Rough figures, taken from calculations and perturbed at random

approximate HSE06 predicts that an In-for-Hf substitution complexed with a C-for-O substitution in monoclinic hafnium oxide has an Eb for n-type limit, EF = Ec (positive if bound) of -0.3 eV.

approximate HSE06 gives Al on Zr's site next to a vacancy of O in HfZrO4 in Pc (an ordered alloy) an Eb for Al_Zr⁻ + Va_O⁺ → (Al_Zr-Va_O)⁰ (positive if bound) of 0.66 eV.